Estimates for ideal, clean interfaces

| Compound | Functional | Work of separation (WoS) [J m-2] |
|---|---|---|
| Cs (110) (Im-3m) on a ZrW2 (110) (Fd-3m) substrate | ML-r2SCAN+rVV10 | 0.9 |
| I41/amd Sn(101) on R-3c Zr3O(10-11) | ML-r2SCAN+rVV10 | 2.7 |